# Predictions of a model fitted to DFT (not simulated directly)

ML-r²SCAN+rVV10 with HSE06 band edges run on Zr(0001)/ML ZrS2 contact (remark: this method failed a lab check) finished: Schottky barrier height for electrons = 0.6 eV
ML-r²SCAN+rVV10 with HSE06 band edges run on Ru(10-10)/ML PtSe2 contact (remark: this method failed a lab check) finished: Schottky barrier height for electrons = 1.3 eV
ML-r²SCAN+rVV10 with HSE06 band edges run on ZrSiS/ML MoSe2 contact (remark: this method failed a lab check) finished: Schottky barrier height for electrons = 1.1 eV
ML-r²SCAN+rVV10 with HSE06 band edges run on monolayer BiOBr on Pt(110) (remark: this method failed a lab check) finished: Schottky barrier height for electrons = -0.2 eV